Estimates, from a fitted model

For each compound: ML-estimated coefficient of thermal conductivity [W/(m K)]; ML-estimated hardness [GPa]; ML-estimated shear modulus [gigapascals]; ML-estimated formation enthalpy [eV/atom]
TmNiAs, 5.4 5.9 60 -1.1
Zn₂BH₄Br₂NO₃, 1.30 1.8 13.3 -1.3
Cu₃NbS₃.₉Te₀.₁, 3.62 3.4 25.3 -0.71
Zn₀.₇Mg₀.₃Se, 4.23 1.5 23.5 -1.1
Co0.15CuSn1.85S4, 1.32 2.6 25.7 -0.50
Mg₀.₅₁Cd₀.₄₉F₂, 3.54 2.5 36.4 -3.1
BaCaMgP2 (Cmc21), 1.67 4.5 31.6 -1.2
Ti₇SiAg₃, 4.82 6.7 61 -0.24
LiY₀.₃₁Lu₀.₆₉F₄, 3.91 2.7 35.8 -4.0
Ca₃Yb₄Fe₂H₆S₁₄, 1.56 3.0 25.8 -1.4
Ca₃As₂, 2.84 2.7 24.8 -1.3
MgSiN₂Ho₀.₀₂S₀.₀₁₀₈O₀.₀₁₉₂, 16.0 16 105 -1.4
Si₀.₄₇N₀.₅₃, 89 25 117 -1.2
LiPb₂Cl₅, 0.52 0.40 10.4 -1.4
CoTi2S5 (Cmcm), 2.10 3.6 41.4 -1.2
TiLi₂MoO₆, 2.84 5.0 55 -2.5
HfSb₃, 11.1 3.0 40.6 -0.44
RbSrF₃, 2.37 0.9 21.8 -3.7
SrTi₅O₁₁, 2.00 9 69 -3.3
Gd₂.₉₂Ba₀.₀₈Fe₅O₁₂, 4.22 11 70 -2.5
Ba₃Ag₆As₂H₄O₁₃, 0.85 2.7 19.7 -1.4
CdFPbBiS₃, 0.68 1.2 22.9 -0.9
Nb₄S₄Si, 3.45 7.0 64 -1.1
PbTeWO₅F₂, 0.92 3.1 21.6 -1.9
KO4, 1.44 1.1 7.7 -0.61
S₀.₉₂Se₀.₀₈F₆, 1.36 0.8 3.35 -1.8
Sm₃Fe₅S₁₂, 2.31 2.7 29.4 -1.2
Sr₄GdB₃O₁₀, 1.53 5.8 40.1 -3.3
Mn2SeO6, 4.01 6.2 38.2 -1.5
CeNiSb, 2.36 3.9 37.4 -0.9
Li2SiF6, 3.92 2.3 28.0 -3.4
GaP0.92As0.08 (F-43m), 33.3 9 54 -0.51